ML estimates for possibly hypothetical materials:

compound & symmetry & functional & ε$_2$^inter(2 eV) \\
\hline
Ru4SiAu3 & Pm & ML-DFT-r2SCAN & 31 \\
Y3Ni8In & R3m & ML-DFT-r2SCAN & 20 \\
rhombohedral Cu$_7$PtAu$_2$ & R-3m, #166 & ML-DFT-r2SCAN & 12 \\
rhombohedral AgMo$_4$N$_8$ & R-3m, #166 & ML-DFT-r2SCAN & 8 \\